At the ML-r²SCAN level, the neutral point defect V_Sn in HfTa3Sn6 (P21/m) (Sn-rich regime) shows a formation enthalpy of 1.03 eV.
At the ML-r²SCAN level, melt-quenched amorphous Si0.65Sc0.35O1.82 (remark: a learned potential made the glass) shows a predicted E_gap (incl. tail states) of 4.31 eV.
At the ML-DD-r2SCANH with spin-orbit coupling level, USnNb2O10 (C2) shows a predicted energy band gap of 4.46 eV.
According to ML-r²SCAN, NaTmZnWO6 (P21) has a static relative permittivity of 19.8.
According to ML-HSE, Hf(SCN)2 (C2/m) has a high-frequency dielectric constant ε_∞ of 4.56.
According to ML-r²SCAN, MgScAl3ZnO8 (P2/m) has an average electron effective mass of 0.48 mₑ.
At the ML-r²SCAN level, Y2Te7Mo7O45 (R3m) shows a predicted energy band gap of 2.69 eV.
According to ML-r2SCAN with HSE06 band edges, Gd on Hg's site in Cu2HgSnS4 (I-42m) (remark: further charges may be stable; 4f levels left out) has a donor level (1+/0) above E_v of 0.68 eV.
According to ML-HSE06 + spin-orbit coupling, In0.4375Al0.375Ga0.1875As/Al0.1875Ga0.8125As0.75Sb0.25 on GaAs(001) (remark: this method failed a lab check) has a conduction band discontinuity ΔE_c (positive if higher in Al0.1875Ga0.8125As0.75Sb0.25) of 0.20 eV.
According to ML-r²SCAN, the (110) surface of Cu3Ti (Pm-3m) has an electron work function of 4.27 eV.
According to ML-r²SCAN, SrScS2F (P4/mmm) has a static relative permittivity of 34.2.
According to ML-r2SCAN+rVV10, a dilute Si solute in Bi (R-3m) has a ΔH_sol (elemental solute reference) of 1.23 eV.